ML estimates for possibly hypothetical materials (not calculations)

When Li$_{4}$Sc$_{3}$Ga$_{9}$Sb$_{8}$S$_{8}$ (space group P-1) is calculated with ML-r2SCAN+rVV10, the effective mass of holes is 0.3 m₀. We ran ML-r2SCAN+rVV10 on NiI$_{2}$ (space group I-42d) and found that its effective mass of holes is 1.6 m₀. When Li2CaP2O6 (space group C2/m) is calculated with ML-r²SCAN, the effective mass of holes is 1.7 m₀. When Ba$_{2}$CdO$_{3}$ (space group P-1) is calculated with ML-r²SCAN, the effective mass of holes is 4 m₀.